Rough figures, taken from calculations and perturbed at random.

Result for the (v_N + Ga_Al) complex in w-aluminum nitride, approximate r²SCAN level, transition level above valence band (+3/+2): about 0.4 eV.
Result for N incorporated on As or P sites at the In₀.₅Al₀.₅As/InP(001) heterojunction interface (1.43 × 10¹⁴ atoms per square centimeter), approximate r²SCAN level, energy relative to the main interface site (in place of P, in the second atomic layer of InP): about 0.31 eV.
According to approximate HSE, the migration barrier (in all three dimensions) for interstitial vanadium diffusion in ordered Si₀.₅Ge₀.₅ (F-43m, No. 216, ordered zinc-blende, +2 charge state, unpaired electrons: 3) equals about 1.37 eV.
Based on approximate r²SCAN, the unrelaxed work of separation for the amorphous SiO₂–FeW interface (remark: a learned potential made the glass) is estimated at about 1.34 J/m².
For the junction between InAs and Al₀.₃₇₅Ga₀.₆₂₅Sb, (110) orientation, at the in-plane lattice constant of InAs, approximate HSE06 + SOC gives the hole barrier from the first layer into the second as -0.7 eV.
Based on approximate r2SCAN+rVV10 with HSE06 band edges, the conduction offset (film less substrate) for a CeO₂ (110) [Fm-3m]/SiC₂N₄ (110) [Pn-3m] heterostructure is estimated at 1.24 eV.
Modelling an AlInP₂ (100) [P-4m2] [zincblende (110)]/SiC₂N₄ (110) [Pn-3m] heterostructure with approximate r2SCAN+rVV10 with HSE06 band edges, one finds that the conduction offset (film less substrate) is about -1.13 eV.
Q: What is the approximate r²SCAN lowest energy found relative to the nearest pair (charge 0, 4.75 Å apart) for the (La_Zr + F_O) complex in ordered Hf₀.₅Zr₀.₅O₂ (Pc, No. 7, ordered alloy)? A: 0.33 eV.
The approximate r²SCAN data give the metastable transition level above valence band (-1/-2) for the (v_In + Si_In) complex in bixbyite indium(III) oxide (Ia-3, No. 206) as 0.65 eV.
